However they are worded, all statements below give machine-learned estimates of the named method's results, not calculations or measurements. Some random noise has been added.

Applied to Cl on O's site next to interstitial S in α-Al2O3 (R-3c), ML-HSE06 gives the E_b (energy released on pairing) for neutral pair from neutral constituents as 4.0 eV.
The binding energy (positive if they attract) (between neutral defects) that ML-HSE06 assigns to Y on Ga's site next to interstitial Cu in β-Ga2O3 (C2/m) is -0.1 eV.
Evaluating the energy of segregation (dopant at the optimal interface site minus dopant in the semiconductor) for an interstitial Ni atom where Os meets Si(001) (remark: an idealized interface) with ML-r2SCAN gives -1.55 eV.
Going by ML-HSE06, the pairing energy for neutral defects (isolated defects minus complex) for interstitial Cu neighboring interstitial Ni in Si should be 0.76 eV.
The separation energy per unit area (after relaxation, impurity kept on the side that minimizes the energy) obtained with ML-r2SCAN+rVV10 for a film of Cu(111) on B-terminated TaB2(0001) (aluminium diboride structure) with Ti at an areal density of 10.8 nm^-2 at the interface (remark: this method has passed no lab check, and failed one on pairs that react) is 4.1 J m⁻².
In ML-r2SCAN, the interface segregation energy associated with interstitial Ru at the interface between IrSi and Si(110) (remark: an idealized interface) is -2.2 eV.
The ML-r2SCAN+rVV10 data give the impurity-modified work of separation for TiN(110) (rock salt structure) coated with Ag(111), with 0.90 ML of Cl at the boundary (remark: this method has passed no lab check, and failed one on pairs that react) as 1.8 J m⁻².
Next is Cu(111) in contact with MoO2(-101) (tugarinovite structure) across an interface containing Si impurities at 3.7e14 cm⁻² (remark: this method has passed no lab check, and failed one on pairs that react), where ML-r2SCAN+rVV10 puts the relaxed interfacial work of separation at 1.4 J m⁻².
For the chromium–copper complex (Crᵢ–Cuᵢ) in CuAu-type GaInAs₂ (compositionally ordered alloy), the binding energy (neutral defects, positive means attraction) expected from ML-HSE06 is 0.41 eV.
Q: What is the ML-r2SCAN segregation energy (best interface site versus semiconductor bulk, negative values favour pile-up) for an extra Mn atom between lattice sites at the buried interface of TiIr3 (relaxed from COD 1523588)-covered Si(001) (remark: an idealized interface)? A: -2.4 eV.
In ML-HSE06, the E_bind for neutral pair from neutral constituents (isolated defects minus complex) associated with the W interstitial complexed with the W interstitial in silicon-I is about 0.85 eV.
For the binding energy (positive if they attract) (between neutral defects) of a B_Ge-Ca_Ge pair in germanium, ML-HSE06 yields 0.84 eV.
With exchange and correlation described by ML-r2SCAN, the segregation energy per atom (most stable interface position minus a position inside the semiconductor) for the ErSi/Si(110) heterointerface hosting Zr at an interstitial site (remark: an idealized interface) is about -1.28 eV.
Within ML-HSE06, the association energy (> 0 is attractive) for neutral defects for a vacancy of Si next to interstitial Ru in Si2N2O (Cmc21) comes to 10.0 eV.
The ML-HSE06 number for the sequential binding energy (energy with which the preformed neutral cluster holds one further neutral interstitial) of the complex formed when an interstitial Ag atom joins a vacant site bordered by one Ga in substitutional positions in Si (elemental silicon) is about 4.0 eV.
The segregation energy (dopant energy at the best interface site minus that inside the semiconductor) that ML-r2SCAN assigns to Ti5Si3 on SiGe(001) with the Zn interstitial at the interface (remark: an idealized interface) is -1.93 eV.
Result for an extra F atom between lattice sites at the junction of Hf3Ge2 and Si(001) (remark: an idealized interface), ML-r2SCAN level, interface segregation energy (lowest-energy interface site minus semiconductor bulk site): -1.9 eV.
